Neither calculated nor measured, every value below is a machine-learned model's estimate of what the named method would find. Some random noise has been added.

Entry for the As3V complex in silicon: surrogate HSE06 overall cluster binding energy (all species neutral, positive when more stable than the fully separated parts) = 4.99 eV.
Note on Mn on the Si sublattice and substitutional Cr on the Si site in adjacent positions in the Si (Fd-3m) lattice: pair binding strength (energy by which the neutral pair lies below its separate neutral constituents) with surrogate HSE06 is 2.18 eV.
System: one Zr atom adsorbed on the sheet trapped at the Te vacancy in monolayer MoTe2; functional: surrogate HSE06; defect-pair binding energy (all species neutral, positive for attraction): 1.9 eV.
The surrogate HSE06 result for the total association energy (energy released when the vacancy and all dopants come together, all species neutral) of the SeSn2V complex in silicon is 4.3 eV.
The surrogate r2SCAN prediction for the segregation energy per dopant atom of the Fe interstitial at the interface of Sc5Sn3 on Si(001) (remark: an idealized interface) is -2.19 eV.
As for SiGe (F-43m) containing the H_Ge substitutional defect and the Ni interstitial as nearest neighbours (remark: all defects neutral), the pair binding energy with surrogate HSE06 comes out at about 3.28 eV.
Note that the surrogate r2SCAN interfacial segregation energy for the H interstitial at the buried interface of Er (hcp)-covered Si(110) (remark: an idealized interface) is about -2.1 eV.
Note that the surrogate HSE06 defect binding energy (pair and separate parts all uncharged, positive means bound) for a vacancy on the Mo sublattice in monolayer MoTe2 after capturing an extra Cr atom on the monolayer is 3.2 eV.
Surrogate r2SCAN | the S interstitial located at the SiGe(001)/VSi2 (CrSi2 type) boundary (remark: an idealized interface) | dopant segregation energy (best interface site relative to the semiconductor interior, negative if the interface is preferred) | -2.5 eV
